formula; space group; system; theory; remark; result
ZrNiAl2 intermetallic; No. 166; -; ML-r2SCAN; -; density 5.48 g/cm³
potassium molybdenum chloride KMo2Cl11; No. 2; -; ML-r2SCAN+U+rVV10; -; net magnetic moment 0.061 μB per atom
BaTaCN7; No. 6; -; ML-r2SCAN+rVV10; -; minimum lattice thermal conductivity 0.809 W/(m K)
Li3Ga2Sn4 intermetallic; No. 194; -; ML-r2SCAN; -; formation energy with spin-orbit coupling -0.23 eV/atom
ordered Cd0.5Zn0.5As0.5P0.5; No. 19; -; ML-r2SCAN+rVV10; -; vibrational free energy (200 K) 5.1 meV/atom
potassium rubidium chromium chloride K4Rb2Cr3Cl12; No. 71; -; ML-r2SCAN+U+rVV10; -; absorption of a small sphere in water (400 to 700 nm) 1.64 μm²/μm³
SrSi6ON8; Imm2; -; ML-r2SCAN; -; largest longitudinal e 1.55 C/m²
TiV5Mn4 intermetallic; No. 123; -; ML-r2SCAN; -; wavelength (dip in reflectance) 540 nm
Ca5MgNi4 intermetallic; No. 12; -; ML-r2SCAN; -; elastic constant (C13) 20 GPa
Ba4Ni3CuAlSi3; R3; -; ML-r2SCAN; -; Young's modulus 56 GPa
H12C14N5O5; No. 6; -; ML-r2SCAN+rVV10 and r2SCAN; -; hole polaron mass 7.0 m_e
Gd5Pd intermetallic; No. 123; -; ML-r2SCAN; -; plasmonic quality −ε1/ε2 at 633 nm 0.13
La4SnSb2Te; No. 10; -; ML-r2SCAN+rVV10; -; interband ε2 (3 eV) 10.0
Mn2Fe(VO4)3; P-1; -; ML-r2SCAN+U; -; vibrational free energy (100 K) 72.0 meV/atom
Mo2FeN; Pm; -; ML-r2SCAN; -; width of hyperbolic range 0.000 eV
Rh5Pt intermetallic; No. 65; -; ML-r2SCAN; -; hydrostatic bulk modulus 281 GPa
SrTeSe3; Pnma; -; ML-r2SCAN+rVV10; -; universal anisotropy index 0.78
silver ruthenium fluoride Ag3RuF7; No. 8; -; ML-PBEsol+U; -; largest clamped film e31f 0.52 C/m²
cubic CuI(110)/orthorhombic Ag3PS4(110); -; -; ML-r2SCAN+rVV10 with HSE06 band edges; -; conduction offset (film less substrate) 0.89 eV
Mg8RuPt2 intermetallic; No. 71; -; ML-r2SCAN; -; interband ε2 (5 eV) 4.28
Ba2CuIn3; Cm; -; ML-r2SCAN; -; permittivity at 633 nm (ε2) 18.0
In8CoCu4Ir2 intermetallic; No. 2; -; ML-r2SCAN; -; Curie Weiss temperature 85 K
nickel gallium selenide Ni3Ga2Se2; No. 59; -; ML-r2SCAN; -; reflectance (450 nm) 42.6 %
Mn2Co5Ir13 intermetallic; No. 8; -; ML-r2SCAN; -; elastic constant (C11) 497 GPa
zirconium palladium indium germanide Zr3PdIn3Ge2; No. 189; -; ML-r2SCAN; -; mean interband ε2 from 800 to 2500 nm 34.6
Ge5H13N3O3; No. 2; -; ML-r2SCAN+rVV10 shifted to the HSE06 gap; -; birefringence at long wavelengths 0.067
ordered Rb1.5Na0.5CeS3; No. 12; -; ML-r2SCAN+rVV10 shifted to the HSE06 gap; -; birefringence at 589 nm 0.28
Sr3Zn9Sn2 intermetallic; No. 71; -; ML-r2SCAN; -; interband ε2 (3 eV) 10.8
ordered MgTe0.5Se0.5; No. 38; F substitutional on Se (FSe); ML-HSE06; further charges may be stable; transition level below conduction band (+1/0) 0.75 eV
CaCeO2Te; No. 107; -; ML-r2SCAN; -; estimated band gap with spin-orbit coupling 0.17 eV
Ta3TlPdBr4O8; No. 216; -; ML-r2SCAN+rVV10; -; volume 18.6 Å³ per atom
K6AuH2Br3; No. 12; -; ML-r2SCAN+rVV10; -; estimated least direct gap 3.29 eV